Approximate values from a learned model

With ML-HSE, we obtain for amorphous Al43Sb20La18Mg19 oxide (remark: a learned potential made the glass) a predicted band gap including tail states of 4.67 eV.

With ML-HSE, we obtain for amorphous Si-Ta-Ti-Sr-O (cation ratio Si:Ta:Ti:Sr = 62:23:7:8) (remark: a learned potential made the glass) a predicted band gap including tail states of 4.84 eV.

Calculations on amorphous La63Sb37 oxynitride with 34% N with ML-r²SCAN (remark: a learned potential made the glass) yield a predicted band gap including tail states of 2.44 eV.

With ML-r²SCAN+D3, we obtain for amorphous germanium-arsenic-selenium-sulfur (3 at.% Ge, 41 at.% As, 45 at.% Se and 11 at.% S) (remark: a learned potential made the glass) a predicted bandgap energy with band tails omitted of 1.74 eV.

Calculations on amorphous germanium-silicon-arsenic-selenium (10 at.% Ge, 4 at.% Si, 47 at.% As and 39 at.% Se) with ML-r²SCAN+D3 (remark: a learned potential made the glass) yield a predicted bandgap energy with band tails omitted of 1.56 eV.

Calculations on amorphous silicon-arsenic-tellurium-selenium (15 at.% Si, 8 at.% As, 50 at.% Te and 27 at.% Se) with ML-HSE (remark: a learned potential made the glass) yield a predicted bandgap energy with band tails omitted of 1.69 eV.

With ML-HSE, we obtain for amorphous silicon-tellurium-selenium (17 at.% Si, 31 at.% Te and 52 at.% Se) (remark: a learned potential made the glass) a predicted bandgap energy with band tails omitted of 1.89 eV.

Calculations on amorphous La-Si-Al-O (cation ratio La:Si:Al = 49:41:10) with ML-HSE (remark: a learned potential made the glass) yield a predicted band gap including tail states of 5.64 eV.

With ML-r²SCAN, we obtain for amorphous As59Al25La16 oxide (remark: a learned potential made the glass) a predicted band gap including tail states of 3.66 eV.

Calculations on amorphous (La0.91Al0.09)2O3 with ML-r²SCAN (remark: a learned potential made the glass) yield a predicted band gap including tail states of 3.75 eV.

Calculations on amorphous germanium-silicon-sulfur (9 at.% Ge, 31 at.% Si and 60 at.% S) with ML-HSE (remark: a learned potential made the glass) yield a predicted bandgap energy with band tails omitted of 3.19 eV.

With ML-HSE, we obtain for amorphous Ru57Mg18Si17Ti8 oxide (remark: a learned potential made the glass) a predicted band gap including tail states of 3.61 eV.

With ML-r²SCAN+D3, we obtain for amorphous arsenic-selenium-sulfur (21 at.% As, 25 at.% Se and 54 at.% S) (remark: a learned potential made the glass) a predicted bandgap energy with band tails omitted of 1.97 eV.

With ML-HSE, we obtain for amorphous Ga84Mg16 oxide (remark: a learned potential made the glass) a predicted band gap including tail states of 4.12 eV.

With ML-HSE, we obtain for amorphous Si-Sc-Y-O (cation ratio Si:Sc:Y = 70:16:14) (remark: a learned potential made the glass) a predicted band gap including tail states of 5.80 eV.

With ML-r²SCAN+D3, we obtain for amorphous gallium-germanium-tellurium-sulfur (9 at.% Ga, 25 at.% Ge, 37 at.% Te and 29 at.% S) (remark: a learned potential made the glass) a predicted bandgap energy with band tails omitted of 1.21 eV.